# ML estimates

P-3m1 SnS2(0001) on I-42d AgInSe2(101) was studied in ML-r²SCAN+rVV10 (remark: this method failed a lab check), where its work of separation equals 0.16 J/m².